A fitted model's guesses for real and hypothetical materials (not calculations).

ML-r²SCAN+D3 run on non-crystalline Si0.09As0.23Se0.68 (remark: a learned potential made the glass) finished: estimated electronic band gap ignoring tail states = 1.82 eV
ML-HSE06 run on non-crystalline Ga0.09Si0.52S0.39 (remark: a learned potential made the glass) finished: estimated electronic band gap ignoring tail states = 2.28 eV
ML-HSE06 run on amorphous Si83Sr17 oxide (remark: a learned potential made the glass) finished: estimated E_gap (incl. tail states) = 5.46 eV
ML-HSE06 run on non-crystalline Ge0.41Si0.35As0.19Se0.05 (remark: a learned potential made the glass) finished: estimated electronic band gap ignoring tail states = 1.73 eV
ML-HSE06 run on non-crystalline MgSiTaOxNy (Mg:Si:Ta = 56:28:16, O:N = 76:24) (remark: a learned potential made the glass) finished: estimated E_gap (incl. tail states) = 4.10 eV
ML-HSE06 run on non-crystalline Sb0.18Te0.27Se0.55 (remark: a learned potential made the glass) finished: estimated electronic band gap ignoring tail states = 1.40 eV
ML-r²SCAN+D3 run on amorphous Ge15Ga9S76 (remark: a learned potential made the glass) finished: estimated electronic band gap ignoring tail states = 2.04 eV
ML-HSE06 run on non-crystalline Al0.41Ta0.4Si0.19O1.995 (remark: a learned potential made the glass) finished: estimated E_gap (incl. tail states) = 4.89 eV
ML-r2SCAN run on non-crystalline SiMgOxNy (Si:Mg = 59:41, O:N = 68:32) (remark: a learned potential made the glass) finished: estimated E_gap (incl. tail states) = 3.33 eV
ML-r2SCAN run on amorphous Sr54Ti35Si11 oxide (remark: a learned potential made the glass) finished: estimated E_gap (incl. tail states) = 3.59 eV
ML-HSE06 run on non-crystalline Si0.52Al0.45Ta0.03O1.79 (remark: a learned potential made the glass) finished: estimated E_gap (incl. tail states) = 5.61 eV
ML-r²SCAN+D3 run on amorphous P24Ge15Se56Te5 (remark: a learned potential made the glass) finished: estimated electronic band gap ignoring tail states = 1.63 eV
ML-r2SCAN run on amorphous Si62Al28Ti10 oxide (remark: a learned potential made the glass) finished: estimated E_gap (incl. tail states) = 3.20 eV
ML-HSE06 run on non-crystalline Ga0.04Si0.19As0.11Te0.66 (remark: a learned potential made the glass) finished: estimated electronic band gap ignoring tail states = 1.54 eV
ML-r2SCAN run on non-crystalline Si0.72La0.16Ta0.12O1.98 (remark: a learned potential made the glass) finished: estimated E_gap (incl. tail states) = 4.22 eV
ML-r2SCAN run on non-crystalline Y0.63Si0.19Ta0.11La0.07O1.705 (remark: a learned potential made the glass) finished: estimated E_gap (incl. tail states) = 4.20 eV
ML-HSE06 run on non-crystalline Si0.18Sb0.13Te0.24S0.45 (remark: a learned potential made the glass) finished: estimated electronic band gap ignoring tail states = 2.17 eV
ML-r2SCAN run on non-crystalline SiLaOxNy (Si:La = 77:23, O:N = 94:6) (remark: a learned potential made the glass) finished: estimated E_gap (incl. tail states) = 3.94 eV
ML-HSE06 run on amorphous Si58Mg22Ta20 oxynitride with 11% N (remark: a learned potential made the glass) finished: estimated E_gap (incl. tail states) = 4.28 eV
ML-r2SCAN run on non-crystalline Mg0.53Si0.42Ti0.05O1.47 (remark: a learned potential made the glass) finished: estimated E_gap (incl. tail states) = 3.52 eV
ML-r²SCAN+D3 run on non-crystalline Ge0.1Si0.06Se0.63S0.21 (remark: a learned potential made the glass) finished: estimated electronic band gap ignoring tail states = 1.90 eV
ML-r2SCAN run on non-crystalline AlScOxNy (Al:Sc = 82:18, O:N = 60:40) (remark: a learned potential made the glass) finished: estimated E_gap (incl. tail states) = 2.95 eV
ML-r2SCAN run on amorphous As87Y7Al6 oxide (remark: a learned potential made the glass) finished: estimated E_gap (incl. tail states) = 3.35 eV
ML-r²SCAN+D3 run on non-crystalline As0.17Sb0.21Se0.43S0.19 (remark: a learned potential made the glass) finished: estimated electronic band gap ignoring tail states = 1.54 eV
ML-HSE06 run on non-crystalline Ga0.19Se0.16S0.65 (remark: a learned potential made the glass) finished: estimated electronic band gap ignoring tail states = 2.12 eV
ML-r²SCAN+D3 run on non-crystalline Ge0.25Te0.36Se0.39 (remark: a learned potential made the glass) finished: estimated electronic band gap ignoring tail states = 1.25 eV
ML-r2SCAN run on non-crystalline MgSiSrOxNy (Mg:Si:Sr = 68:20:12, O:N = 80:20) (remark: a learned potential made the glass) finished: estimated E_gap (incl. tail states) = 2.74 eV
ML-r²SCAN+D3 run on non-crystalline Si0.2Se0.24S0.56 (remark: a learned potential made the glass) finished: estimated electronic band gap ignoring tail states = 2.39 eV
ML-r2SCAN run on non-crystalline SiYAlOxNy (Si:Y:Al = 43:41:16, O:N = 91:9) (remark: a learned potential made the glass) finished: estimated E_gap (incl. tail states) = 4.02 eV
ML-HSE06 run on non-crystalline Ge0.15Sb0.11Se0.22S0.52 (remark: a learned potential made the glass) finished: estimated electronic band gap ignoring tail states = 2.53 eV
ML-r²SCAN+D3 run on non-crystalline Ge0.33Te0.13Se0.54 (remark: a learned potential made the glass) finished: estimated electronic band gap ignoring tail states = 1.42 eV
ML-r2SCAN run on non-crystalline SiScTiOxNy (Si:Sc:Ti = 49:48:3, O:N = 66:34) (remark: a learned potential made the glass) finished: estimated E_gap (incl. tail states) = 2.80 eV